{"compound": "PdThS2", "space_group": "P3m1", "system": "(01-11) surface", "method": "ML-r2SCAN", "ionization energy [eV]": 4.8}
{"compound": "Ba₂P₂TeO₉", "space_group": "No. 2", "system": "F_O, growth conditions giving the lowest defect formation energy", "method": "ML-r²SCAN with HSE06 band edges", "remark": "further charges may be stable", "defect formation energy E^f for a mid-gap Fermi level [eV]": 0.8}
{"compound": "La4In2O", "space_group": "P21/m", "system": "(30-1) surface", "method": "ML-r2SCAN", "specific surface energy [J m⁻²]": 0.7}
{"compound": "RbLiMgGeS₃", "space_group": "No. 144", "method": "ML-r2SCAN", "estimated band gap [eV]": 2.5}
{"compound": "amorphous Ge12S88", "method": "an ML model of a learned potential", "mass density (ρ) [g/cm³]": 2.1}
{"compound": "BaCaSrAs₂", "space_group": "No. 33", "method": "ML-r²SCAN+rVV10", "formation enthalpy [eV per atom]": -1.4}
{"compound": "C6H8CdN6O6", "space_group": "P21/c", "method": "ML-r²SCAN+rVV10", "mh* [m0]": 11}
{"compound": "Gd₃TaTe₄N₂(310)", "space_group": "No. 36", "method": "ML-r2SCAN", "specific surface energy [J m⁻²]": 0.4}
{"compound": "Hg₂CuF₆(001)", "space_group": "No. 64", "system": "from the bulk band edges", "method": "ML-HSE06", "ionization energy [eV]": 8.9}
{"compound": "Pa₃Al₄Cr₈BiO₂₄", "space_group": "No. 146", "method": "ML-HSE06", "estimated band gap [eV]": 1.5}
{"compound": "PtO₂(010) grown on TaRuSb(110)", "method": "ML-r²SCAN+rVV10 with HSE06 band edges", "valence band offset of PtO₂ with respect to TaRuSb [eV]": -0.7}
{"compound": "lanthanum hafnium oxide glass (La₀.₆₃Hf₀.₃₇O₁.₆₈₅)", "method": "ML-r²SCAN+rVV10", "remark": "a learned potential made the glass", "ΔEf [eV per atom]": -3.8}
{"compound": "Sn2SeS", "space_group": "P21/m", "method": "ML-r²SCAN and r²SCAN+rVV10", "electronic part of the relative permittivity (εel)": 14}
{"compound": "Cd₃BeSe₄", "space_group": "No. 215", "system": "As_Se", "method": "an ML model of the study of a defect (r²SCAN+rVV10, against HSE06's band edges, with one trapped carrier's self-interaction removed)", "remark": "further charges may be stable", "defect formation energy E_f (EF at midgap, most favorable chemical potentials) [eV]": 0.9}
{"compound": "Sc-B-O glass (cation ratio Sc:B = 68:32)", "method": "ML-r²SCAN+rVV10", "remark": "a learned potential made the glass", "tensile modulus [GPa]": 113}
{"compound": "amorphous La42Hf23Al19Cu16 oxide", "method": "ML-r²SCAN+rVV10", "remark": "a learned potential made the glass", "ΔEf [eV per atom]": -3.4}